Surrogate-model predictions

hexagonal TaB2(0001)/W(100) (Im-3m) stack
functional: estimated r2SCAN+rVV10
work of separation W_sep: 5.8 J m⁻²

rhombohedral MoB2(10-11)/hexagonal InN(10-10) stack
functional: estimated r2SCAN+rVV10
remark: this method failed a lab check: work of separation
work of separation W_sep: 2.8 J m⁻²